These calculated values have been blurred a little, so none is exact

formula, symmetry, system, theory, remark, result
α-GaN, -, Cd occupying one Ga site adjacent to a single F interstitial, approximate HSE06, Cd_Ga–F_i(+1) can rearrange into a lower defect; Cd_Ga–F_i can rearrange into a lower defect, transition level above valence band (+1/0) 0.62 eV
4H-SiC, P63mc, vacant C site, approximate HSE06, -, 0/-1 thermodynamic level below the CBM 0.45 eV